{"compound": "Sr2SnS4", "space_group": "P21/m", "system": "at 300 kelvin", "method": "ML-r2SCAN", "isotopically pure lattice thermal conductivity [W/(m K)]": 0.81}
{"compound": "tetragonal inverse spinel magnesium orthostannate", "system": "temperature: 300", "method": "ML-r2SCAN", "mean lattice thermal conductivity with one isotope of each element at 300 K by the Boltzmann equation in r2SCAN [W/(m K)]": 19.1}
{"compound": "CsK2Ag2GaS4", "space_group": "P21/c", "system": "temperature: 300", "method": "ML-r²SCAN+rVV10", "mean lattice thermal conductivity with one isotope of each element at 300 K by the Boltzmann equation in r2SCAN [W/(m K)]": 0.37}
{"compound": "ScGa2AlO6", "space_group": "Cmcm", "system": "temperature: 300", "method": "ML-r2SCAN", "mean lattice thermal conductivity with one isotope of each element at 300 K by the Boltzmann equation in r2SCAN [W/(m K)]": 13.1}
{"compound": "Zn16Te3SeS12", "space_group": "P-1", "method": "ML-r²SCAN+rVV10", "mean lattice thermal conductivity with one isotope of each element at 300 K by the Boltzmann equation in r2SCAN [W/(m K)]": 10.4}
{"compound": "SiGe6TeS9", "space_group": "P63/mmc", "system": "at 300 kelvin", "method": "ML-r²SCAN+rVV10", "isotopically pure lattice thermal conductivity [W/(m K)]": 2.30}
{"compound": "Pr4SnGe3S4O10", "space_group": "I4/mmm", "system": "at 300 K", "method": "ML-r2SCAN", "isotopically pure lattice thermal conductivity [W/(m K)]": 2.88}
{"compound": "BaSbOB", "space_group": "Pca21", "method": "ML-r2SCAN", "mean lattice thermal conductivity with one isotope of each element at 300 K by the Boltzmann equation in r2SCAN [W/(m K)]": 2.91}
{"compound": "PbBe15O16", "space_group": "P3", "system": "temperature: 300", "method": "ML-r2SCAN", "mean lattice thermal conductivity with one isotope of each element at 300 K by the Boltzmann equation in r2SCAN [W/(m K)]": 13.6}
{"compound": "K4GaInTe4", "space_group": "Cm", "system": "temperature: 300", "method": "ML-r2SCAN", "mean lattice thermal conductivity with one isotope of each element at 300 K by the Boltzmann equation in r2SCAN [W/(m K)]": 0.37}
{"compound": "K9Li3Np6Sn2Se21", "space_group": "C2/m", "system": "at 300 K", "method": "ML-r2SCAN", "isotopically pure lattice thermal conductivity [W/(m K)]": 0.97}
{"compound": "KMoS2", "space_group": "P2/m", "system": "at 300 kelvin", "method": "ML-r2SCAN", "isotopically pure lattice thermal conductivity [W/(m K)]": 6.2}
{"compound": "CdZn2S3", "space_group": "Cmc21", "system": "temperature: 300", "method": "ML-r2SCAN", "mean lattice thermal conductivity with one isotope of each element at 300 K by the Boltzmann equation in r2SCAN [W/(m K)]": 12.0}
{"compound": "AlSi2C2N", "space_group": "P63mc", "method": "ML-r2SCAN", "mean lattice thermal conductivity with one isotope of each element at 300 K by the Boltzmann equation in r2SCAN [W/(m K)]": 295}
{"compound": "Li8Fe4O11", "space_group": "P1", "system": "at 300 K", "method": "ML-r²SCAN+U", "isotopically pure lattice thermal conductivity [W/(m K)]": 4.2}
{"compound": "Sr2Tm4HfGa2O13", "space_group": "P21", "system": "at 300 kelvin", "method": "ML-r2SCAN", "isotopically pure lattice thermal conductivity [W/(m K)]": 2.71}
{"compound": "KBaB5O9", "space_group": "P21/c", "system": "at 300 K", "method": "ML-r2SCAN", "isotopically pure lattice thermal conductivity [W/(m K)]": 1.57}
{"compound": "Ta2Ge3O8", "space_group": "C2/m", "system": "at 300 kelvin", "method": "ML-r²SCAN+U", "isotopically pure lattice thermal conductivity [W/(m K)]": 4.9}
{"compound": "Cu3ZnMnO6", "space_group": "R-3c", "system": "at 300 K", "method": "ML-r²SCAN+U", "isotopically pure lattice thermal conductivity [W/(m K)]": 6.6}
{"compound": "MgMnO2", "space_group": "R-3m", "system": "at 300 kelvin", "method": "ML-r²SCAN+U", "isotopically pure lattice thermal conductivity [W/(m K)]": 13.6}
{"compound": "BaGaSbO5", "space_group": "Fdd2", "system": "temperature: 300", "method": "ML-r2SCAN", "mean lattice thermal conductivity with one isotope of each element at 300 K by the Boltzmann equation in r2SCAN [W/(m K)]": 3.9}
{"compound": "BiGeH7", "space_group": "P21", "system": "at 300 kelvin", "method": "ML-r2SCAN", "isotopically pure lattice thermal conductivity [W/(m K)]": 1.27}
{"compound": "CuIrF6", "space_group": "P-1", "system": "at 300 kelvin", "method": "ML-r2SCAN", "isotopically pure lattice thermal conductivity [W/(m K)]": 5.0}
{"compound": "SrGeTeO6", "space_group": "P312", "system": "at 300 K", "method": "ML-r2SCAN", "isotopically pure lattice thermal conductivity [W/(m K)]": 10.2}
{"compound": "KInSe2", "space_group": "I4/mcm", "method": "ML-r²SCAN+rVV10", "mean lattice thermal conductivity with one isotope of each element at 300 K by the Boltzmann equation in r2SCAN [W/(m K)]": 2.20}
{"compound": "Na2Zn(AsO4)(OH)", "space_group": "Cmcm", "system": "at 300 kelvin", "method": "ML-r2SCAN", "isotopically pure lattice thermal conductivity [W/(m K)]": 1.90}
{"compound": "Ag2NiSnS4", "space_group": "I-4", "system": "at 300 kelvin", "method": "ML-r2SCAN", "isotopically pure lattice thermal conductivity [W/(m K)]": 0.77}
{"compound": "NaTbCdTe3", "space_group": "Cmcm", "method": "ML-r2SCAN", "mean lattice thermal conductivity with one isotope of each element at 300 K by the Boltzmann equation in r2SCAN [W/(m K)]": 0.73}
{"compound": "K2LiGaP2", "space_group": "Ibam", "method": "ML-r2SCAN", "mean lattice thermal conductivity with one isotope of each element at 300 K by the Boltzmann equation in r2SCAN [W/(m K)]": 3.21}
{"compound": "Y2Al4MoO12", "space_group": "P1", "system": "at 300 kelvin", "method": "ML-r2SCAN", "isotopically pure lattice thermal conductivity [W/(m K)]": 5.0}
{"compound": "BaNaLuGa4Se9", "space_group": "Pc", "system": "at 300 K", "method": "ML-r²SCAN+rVV10", "isotopically pure lattice thermal conductivity [W/(m K)]": 0.51}
{"compound": "CsRb3Cu2P2", "space_group": "Pm", "method": "ML-r2SCAN", "mean lattice thermal conductivity with one isotope of each element at 300 K by the Boltzmann equation in r2SCAN [W/(m K)]": 0.69}